Approximate values from a learned model

[ML-r2SCAN+rVV10] CsTh2Zr3N6 (P-3m1): incompressibility = 156 GPa